These calculated values have been blurred a little, so none is exact

approximate r2SCAN gives Sn_int [0] in ZnS (zinc-blende) (remark: The lowest form's or the saddle's largest moves, in the smaller cell and then in HSE06, add up to over 0.8 Å, so HSE06's value is less sure) a migration energy (in all three dimensions) of 0.73 eV. approximate r2SCAN predicts that the +1 state of Ru in interstitial configuration in YOF (R-3m) (rhombohedral, unpaired electrons: 1) (remark: The lowest form's or the saddle's largest moves, in the smaller cell and then in HSE06, add up to over 0.8 Å, so HSE06's value is less sure) has a migration energy (within the (0 0 1) plane) of 3.27 eV. approximate HSE06 gives Au on interstitial sites in the +1 charge state in zinc-blende InP a hopping barrier for long-range diffusion (in all three dimensions) of 0.66 eV. approximate r2SCAN gives P migration by the interstitial mechanism in ZnO (P63mc) (wurtzite, charge +3) (remark: In r2SCAN a form with the displaced host atom further from the guest, or the host further rearranged, lies up to 0.3 eV below the lowest compact form; At the lowest form or the saddle a carrier is only weakly bound, and spreads over much of the supercell) a long-range migration barrier (within the (0 0 1) plane) of 1.27 eV.